Neither calculated nor measured, every value below is a machine-learned model's estimate of what the named method would find. Some random noise has been added.

We consider substitutional Nb on the Zr site immediately neighbouring a single As atom replacing Zr in zircon, ZrSiO4 (remark: all defects neutral), for which the ML-predicted HSE06 defect-pair binding energy is 1.9 eV.
Entry for a cluster of one Al and three C substituted next to a vacancy in silicon: ML-predicted HSE06 total neutral-cluster binding energy = 2.46 eV.
For reference, the ML-predicted HSE06 association energy (energy released on pairing, with all species neutral) for the nearest-neighbour pair of an extra H atom between lattice sites and a substitutional Al atom in germanium is about 1.7 eV.
For the defect in silicon made by adding the B interstitial to a cluster of two Se substituted next to a vacancy, we find the ML-predicted HSE06 capture energy (drop in energy on adding one neutral interstitial to the neutral cluster) to be about 3.40 eV.
With ML-predicted r2SCAN, the relaxed separation work for Sc(0001) bonded to B-ended ZrB2(0001) (aluminium diboride structure) with 13.2 B atoms per square nanometre in between (remark: not checked against measurements) is 4.2 J/m2.
For reference, the ML-predicted HSE06 neutral complex binding energy for As at a site normally held by Te and one Na atom in an interstitial position on neighbouring sites in zinc-blende ZnTe is 2.2 eV.
The predicted pair binding energy for one Mg atom in place of a host Si atom immediately neighbouring one S atom in place of a host Si atom in SiGe, ordered as zinc blende (the real alloy is random) (remark: all defects neutral), using ML-predicted HSE06, is 1.71 eV.
For the binding energy (drop in energy from two distant neutral defects to one neutral pair) for the first-neighbour pair formed by Y substituting for Ge and the F_i defect in SiGe, the ML-predicted HSE06 value is 1.9 eV.
For the capture energy (drop in energy on adding one neutral interstitial to the neutral cluster) of an interstitial W atom held at a single Bi2V defect in Si (Fd-3m), ML-predicted HSE06 yields 2.2 eV.
Applied to a complex of Fe at an interstitial site and an extra Co atom between lattice sites at nearest-neighbour separation in HfSiO4 (I41/amd) (remark: all defects neutral), ML-predicted HSE06 gives the binding energy as about 0.90 eV.
